Approximate values from a learned model for possibly hypothetical materials (not first-principles results):

We ran ML-DFT-r2SCAN on the Be impurity in Mo at T = 800 K and found that its grain-boundary segregation free energy ΔG_seg is -1.33 eV.
We ran ML-DFT-r2SCAN on Pd in Al at 750 K and found that its grain-boundary segregation free energy ΔG_seg is -0.37 eV.
When the Ti impurity in Pd at T = 500 K is calculated with ML-DFT-r2SCAN, the grain-boundary segregation free energy ΔG_seg is -0.03 eV.
We ran ML-DFT-r2SCAN on Au in Al at 650 K and found that its grain-boundary segregation free energy ΔG_seg is -0.44 eV.
When the V impurity in Ta at T = 400 K is calculated with ML-DFT-r2SCAN, the grain-boundary segregation free energy ΔG_seg is -0.35 eV.
We ran ML-DFT-r2SCAN on the Bi impurity in Cu at T = 400 K and found that its grain-boundary segregation free energy ΔG_seg is -1.05 eV.
When the La impurity in Pd at T = 750 K is calculated with ML-DFT-r2SCAN, the grain-boundary segregation free energy ΔG_seg is -0.91 eV.
When the P impurity in Ir at T = 450 K is calculated with ML-DFT-r2SCAN, the grain-boundary segregation free energy ΔG_seg is -1.80 eV.
When the Hg impurity in W at T = 500 K is calculated with ML-DFT-r2SCAN, the grain-boundary segregation free energy ΔG_seg is -1.79 eV.
When K in Rh at 550 K is calculated with ML-DFT-r2SCAN, the grain-boundary segregation free energy ΔG_seg is -1.74 eV.
When the K impurity in Ta at T = 450 K is calculated with ML-DFT-r2SCAN, the grain-boundary segregation free energy ΔG_seg is -1.79 eV.
We ran ML-DFT-r2SCAN on Ir in Ti at 450 K and found that its grain-boundary segregation free energy ΔG_seg is -0.54 eV.